Estimated by a model fitted to DFT

Calculations on the lanthanum–beryllium complex (La_{Hf}–Be_{i}) in monoclinic hafnium oxide in P2_1/c, No. 14 with ML-estimated hybrid DFT (HSE06) yield an association energy for Fermi level at the host's own trapped hole's level (> 0 is attractive) of -0.06 eV.